Estimates, from a fitted model

Columns: ML-estimated lattice parameter c [Angstrom]; ML-estimated enthalpy of formation from the elements [eV/atom]; ML-estimated bulk modulus [GPa]; ML-estimated highest phonon frequency [cm⁻¹]; ML-estimated thermal conductivity [W/(m K)]
BaCsZr2Cl11 (I4_1/a, No. 88) | 14.3 -2.31 15.0 362 0.58
RbAlC2 (P42/mmc) | 9.4 0.03 39.6 1393 10
ScCoC2 (P6_3/mmc, No. 194) | 8.3 -0.41 187 1168 25
K2CdSnTe4 (I-42m, No. 121) | 7.2 -0.72 16.7 197 0.64
CsPClF3 (I-42m) | 8.9 -2.44 8.1 720 0.78
K2Y5SmO11 (P4/mbm, No. 127) | 10.5 -3.48 109 669 2.0
KSi7 (R-3m, No. 166) | 10.7 -0.07 84 501 16
YbBe2Sb2 (P-3m1, No. 164) | 6.5 -0.45 58 458 5.1
Cu2Gd3Sb3O14 (R-3m, No. 166) | 12.9 -2.33 148 761 3.3
Ba0.08Ca0.92NiB0.97N0.94 (P4/nmm, No. 129) | 10.1 -0.90 121 1191 19
Ge2RhIr (P4/mmm, No. 123) | 5.6 -0.47 165 271 8
Na2Zn3V2CO11 (P63/m) | 7.1 -2.08 70 1285 1.7
AlBr3O9 (P63) | 6.2 -0.52 27.2 913 2.2
Li3Ca0.24Sr0.76MnN3 (R-3) | 11.0 -0.74 77 829 3.4
RbFeS2O8 (P-3, No. 147) | 11.3 -1.76 33.1 1258 3.1
LuSbAu (P6_3mc, No. 186) | 7.6 -0.79 83 159 2.0
Zr6Sb2Rh (P-62m, No. 189) | 3.50 -0.78 116 231 12
La7Pt3 (P6_3mc, No. 186) | 6.4 -0.80 47.9 145 0.9
LaSiI (P-3m1) | 12.1 -1.25 23.9 396 13
Fe2Sn2S2Br2O (I4/mmm, No. 139) | 11.8 -0.79 32.5 521 1.3
La3AlO6 (R-3, No. 148) | 9.8 -3.71 128 705 3.0
SbSiSe3 (R-3, No. 148) | 20.9 -0.39 34.0 547 1.2
GdMn6Si6 (P6/mmm, No. 191) | 7.8 -0.43 158 458 6.8
HfVSi (P4/nmm, No. 129) | 9.0 -0.73 152 401 25